A dilute Si impurity in wolfram [Im-3m] was studied in ML-r²SCAN, where its heat of solution from its element equals 0.53 eV.